| crystal | symmetry | theory | electronic permittivity |
|---|---|---|---|
| LaAcNb<sub>2</sub>O<sub>8</sub> | I-4, tetragonal | ML-HSE06 | 3.90 |